# Predictions of a model fitted to DFT for possibly hypothetical materials

[ML-r2SCAN+rVV10] C15H16N2O4S (space group P-1): E_f = -0.21 eV/atom
[ML-r2SCAN+rVV10] monoclinic LuNbO4(010)/tetragonal Th2N2Te(102) interface (remark: this method failed a lab check): ideal work of separation = 0.94 J/m²
[ML-r2SCAN+rVV10] Sc5Cu4Ag (space group P4/mmm): E_f = -0.27 eV/atom
[ML-r2SCAN] Rb2KBP2 (space group C2/c): electronic part of the relative permittivity at the r²SCAN level = 3.95